Estimates for ideal, clean interfaces

Pa-3 CoS2(100) on P6/mmm YCu5(10-10) by surrogate r2SCAN+rVV10 -> work of separation 3.14 J/m²
film of Ni(001) on HfSi(111) by surrogate r2SCAN+rVV10 (remark: this method has passed no lab check, and failed one on pairs that react) -> work of separation 4.51 J/m²
BaNb4O6(001) covered by LaSb(100) by surrogate r2SCAN+rVV10 -> work of separation 0.93 J/m²
film of Sc(0001) on Nb-terminated Nb2AlC(0001) by surrogate r2SCAN+rVV10 (remark: this method has passed no lab check, and failed one on pairs that react) -> work of separation 4.01 J/m²
PbZrO3(001) covered by SrTl(100) by surrogate r2SCAN+rVV10 (remark: this method failed a lab check: work of separation) -> work of separation 2.05 J/m²
tetragonal PbTiO3(100) covered by BaH2(100) by surrogate r2SCAN+rVV10 -> work of separation 1.86 J/m²
Co2FeAl(110) covered by WB(112) by surrogate r2SCAN+rVV10 -> work of separation 4.12 J/m²
InAs(100) covered by BaF2(110) by surrogate r2SCAN+rVV10 -> work of separation 0.6 J/m²
Nb2GaC(10-10) covered by Pt5Se4(001) by surrogate r2SCAN+rVV10 -> work of separation 1.68 J/m²
Ba4As2O(001) covered by cubic TaN(100) by surrogate r2SCAN+rVV10 (remark: this method failed a lab check: work of separation) -> work of separation 1.18 J/m²
ScPt3(111) covered by RuB2(100) by surrogate r2SCAN+rVV10 -> work of separation 3.72 J/m²
film of Ta(110) on MgF2(100) by surrogate r2SCAN+rVV10 (remark: this method failed a lab check: a work of adhesion's change between two substrates) -> work of separation 0.72 J/m²